Estimates for ideal, clean interfaces

TaB(010) on top of Ba<sub>3</sub>Nb<sub>2</sub>O<sub>8</sub>(01-12) by estimated r²SCAN+rVV10 (remark: this method failed a lab check: work of separation) => separation work 1.8 J m⁻²
SrNbO<sub>3</sub>(010) on top of Os(0001) by estimated r²SCAN+rVV10 => separation work 2.9 J m⁻²
Fm-3m Ac(100) on P63/mmc YSF(10-10) by estimated r²SCAN+rVV10 (remark: this method failed a lab check: work of separation) => separation work 1.1 J m⁻²
Ta<sub>6</sub>S(001) on top of NbGa<sub>3</sub>(101) by estimated r²SCAN+rVV10 => separation work 4.7 J m⁻²
CrB(111) on top of LaSn<sub>3</sub>(111) by estimated r²SCAN+rVV10 => separation work 2.2 J m⁻²
Im-3m Mo(100) on P-3m1 BaMg2As2(10-11) by estimated r²SCAN+rVV10 (remark: this method failed a lab check: work of separation) => separation work 1.6 J m⁻²
NbAs(001) on top of Mo<sub>3</sub>Ga(110) by estimated r²SCAN+rVV10 => separation work 4.9 J m⁻²
W<sub>5</sub>Si<sub>3</sub>(101) on top of CoAl(110) by estimated r²SCAN+rVV10 => separation work 4 J m⁻²
R-3m Ti5Al2C3(0001) on Pm-3m HfIr3(110) by estimated r²SCAN+rVV10 => separation work 6 J m⁻²
RuS<sub>2</sub>(100) on top of AlInP<sub>2</sub>(001) [zincblende (100)] by estimated r²SCAN+rVV10 => separation work 1.3 J m⁻²
TbHg(110) on top of Ti<sub>5</sub>Te<sub>4</sub>(110) by estimated r²SCAN+rVV10 => separation work 1.4 J m⁻²
I41md TaP(103) on Fm-3m Pd(110) by estimated r²SCAN+rVV10 => separation work 3.6 J m⁻²
BaF<sub>2</sub>(111) on top of GaP(111)A by estimated r²SCAN+rVV10 => separation work 0.6 J m⁻²
ThGe(100) on top of PrN(100) by estimated r²SCAN+rVV10 (remark: this method failed a lab check: work of separation) => separation work 1.3 J m⁻²
Im-3m W(100) on I4/mcm KN3(001) by estimated r²SCAN+rVV10 (remark: this method failed a lab check: work of separation) => separation work 2.1 J m⁻²
Mo<sub>2</sub>N(101) covered by TiAl(101) by estimated r²SCAN+rVV10 (remark: this method has passed no lab check, and failed one on pairs that react) => ideal work of separation (W<sub>sep</sub>) 4.2 J m⁻²